# Properties predicted by machine learning for known or invented materials (not calculations)

Within ML-r2SCAN meta-GGA, rhombohedral CaSmHf₃N₅ in R3m is found to have a modulus of rigidity of 151 GPa.